# A fitted model's guesses for real and hypothetical materials

ML-r2SCAN+rVV10 predicts that Be(0001) on CeO2(111) (fluorite structure) (remark: this method failed a lab check) has a work of separation W_sep of 1.65 J/m2.
ML-r2SCAN+rVV10 gives Pt(111) on NbN(001) (rock salt structure) (remark: this method failed a lab check) a work of separation W_sep of 3.39 J/m2.
ML-r2SCAN+rVV10 gives CuZn(110) on TiO2(001) (anatase structure) (remark: this method failed a lab check) a work of separation W_sep of 0.90 J/m2.
ML-r2SCAN+rVV10 predicts that the interface between Al3Sc (111) and C-terminated WC (0001) (remark: this method failed a lab check) has a work of separation W_sep of 5.41 J/m2.
ML-r2SCAN+rVV10 gives the interface between Co (0001) and Nb-terminated Nb2AlC (0001) (remark: this method failed a lab check) a work of separation W_sep of 5.12 J/m2.
ML-r2SCAN+rVV10 gives the interface between Tl (0001) and B-terminated W2B (001) (remark: this method failed a lab check) a work of separation W_sep of 1.46 J/m2.
ML-r2SCAN+rVV10 predicts that Re(0001) on O-ended PdCoO2(0001) (delafossite structure) (remark: this method failed a lab check) has a work of separation W_sep of 3.85 J/m2.
ML-r2SCAN+rVV10 predicts that the interface between Hf (0001) and W2C (101) (remark: this method failed a lab check) has a work of separation W_sep of 5.00 J/m2.
ML-r2SCAN+rVV10 gives the interface between Tl (0001) and C49-type TiSi2 (010) (remark: this method failed a lab check) a work of separation W_sep of 1.18 J/m2.
ML-r2SCAN+rVV10 gives the interface between Bi (0001) and CaO (001) (remark: this method failed a lab check) a work of separation W_sep of 0.33 J/m2.
ML-r2SCAN+rVV10 predicts that the interface between Ni (111) and NbC (001) (remark: this method failed a lab check) has a work of separation W_sep of 3.26 J/m2.
ML-r2SCAN+rVV10 gives Ni(111) on PbWO4(101) (scheelite structure) (remark: this method failed a lab check) a work of separation W_sep of 0.81 J/m2.
ML-r2SCAN+rVV10 predicts that the interface between TiN (001) and LaAlO3 (10−14) (remark: this method failed a lab check) has a work of separation W_sep of 1.11 J/m2.
ML-r2SCAN+rVV10 predicts that the interface between Sb (0001) and TiB (210) (remark: this method failed a lab check) has a work of separation W_sep of 1.53 J/m2.
ML-r2SCAN+rVV10 gives the interface between Pd (111) and MoSi2 (001) (remark: this method failed a lab check) a work of separation W_sep of 4.58 J/m2.
ML-r2SCAN+rVV10 gives the interface between Hf (0001) and MgTiO3 (10−14) (remark: this method failed a lab check) a work of separation W_sep of 2.34 J/m2.
ML-r2SCAN+rVV10 gives W(110) on N-ended Ta2N(11−21) (ε-Fe2N structure) (remark: this method failed a lab check) a work of separation W_sep of 3.94 J/m2.
ML-r2SCAN+rVV10 predicts that the interface between Sr (001) and NiSi2 (110) (remark: this method failed a lab check) has a work of separation W_sep of 1.92 J/m2.
ML-r2SCAN+rVV10 gives the interface between Sr (111) and NaCl (110) (remark: this method failed a lab check) a work of separation W_sep of 0.42 J/m2.
ML-r2SCAN+rVV10 gives the interface between Ni (111) and HfC (110) (remark: this method failed a lab check) a work of separation W_sep of 4.59 J/m2.
ML-r2SCAN+rVV10 predicts that the interface between Cu3Au (111) and baddeleyite-type ZrO2 (111) (remark: this method failed a lab check) has a work of separation W_sep of 0.88 J/m2.
ML-r2SCAN+rVV10 predicts that Zr(0001) on Zr-ended Zr2SnC(0001) (211 MAX structure) (remark: this method failed a lab check) has a work of separation W_sep of 3.79 J/m2.
ML-r2SCAN+rVV10 predicts that the interface between Pb (111) and BeO (11−20) (remark: this method failed a lab check) has a work of separation W_sep of 0.33 J/m2.
ML-r2SCAN+rVV10 gives the interface between Sn (100) and Pt2Si (101) (remark: this method failed a lab check) a work of separation W_sep of 1.93 J/m2.